## amorphous As32Te39S29
ML-r²SCAN+rVV10 results
remark: a learned potential made the glass
E: 18 GPa

## a-ZrBiOx (Zr:Bi = 58:42)
ML-r²SCAN+rVV10 results
remark: a learned potential made the glass
E: 86 GPa

## Ni–Zn–Ge metallic glass (65 at.% Ni, 22 at.% Zn and 13 at.% Ge)
ML-r²SCAN results
remark: a learned potential made the glass; the modulus is about 15% above a fully relaxed glass's
E: 104 GPa

## a-Ca-La-O-N (cation ratio Ca:La = 73:27, N/(N+O) = 0.32)
ML-r²SCAN+rVV10 results
remark: a learned potential made the glass
E: 62 GPa